| formula | symmetry | case | method | remark | result |
|---|---|---|---|---|---|
| amorphous In67W33 oxide | - | - | ML-r²SCAN+rVV10 | a learned potential made the glass | formation energy -1.99 eV/atom |
| Nb2Pd3Se8 | Pbam | Tb_Nb center, under the most favorable growth conditions for the defect | ML-r²SCAN with HSE06 band edges | further charges may be stable | formation energy with Fermi level in mid gap 2.32 eV |
| WFeS4 | P-6m2 | V_S center | ML-r²SCAN+rVV10 with HSE06 band edges | further charges may be stable | transition level above valence band (0/-1) 0.73 eV |
| Sb contact on AlGaSb2 (001) | - | - | ML-DFT (r2SCAN) | - | interface energy 0.55 J/m² |
| CdSe (110) [F-43m] contacted by Pt3Ge (101) [I4/mcm], fit 2 | - | - | ML-r²SCAN+rVV10 with HSE06 band edges | this method failed a lab check | electron barrier 0.03 eV |
| LiCd2AuS4 | Cmmm | - | ML-r²SCAN+rVV10 | - | energy of formation -0.63 eV per atom |
| orthorhombic potassium calcium trifluoride | Pnma | - | ML-hybrid DFT (HSE06) | - | electronic permittivity 1.95 |
| MnZnBi2 | P4/mmm | - | ML-DFT (r2SCAN) | - | energy of formation 0.14 eV per atom |
| amorphous SiO2/HfO2 with an oxide layer of 75% Lu and 25% Cs | - | - | ML-DFT (r2SCAN) | a learned potential made the glass; this method failed a lab check; the HfO2 is largely crystalline | threshold shift -0.626 V |
| CaZn2CdSe2S2 | I-4m2 | Ca vacancy | ML-hybrid DFT (HSE06) | further charges may be stable | transition level above valence band (0/-1) 1.02 eV |
| NbVCAs | P6_3mc | - | ML-DFT (r2SCAN) | - | resistivity at 300 K 27.9 μΩ cm |
| a-As–Te–S (10 at.% As, 53 at.% Te and 37 at.% S) | - | - | an ML model of a learned potential | - | density 4.68 g/cm³ |
| Cs2SrTa2O7 | I4/mmm | - | ML-DFT (r2SCAN) | - | hole mass 3.7 m_e |
| Pm-3m Ti3InN(111) on Pbcm CaNb2O4(010) | - | - | ML-r²SCAN+rVV10 | this method failed a lab check | work of separation 1.11 J/m² |
| Ca2PdPt | P4/mmm | - | ML-DFT (r2SCAN) | - | bulk modulus 69 GPa |
| ZnCa3Te4 | P-43m | (100) surface | an ML model of the study of adsorption in HSE06+D4 (starting from r²SCAN+rVV10's structures) | - | adsorption energy of S by HSE06+D4 -0.08 eV |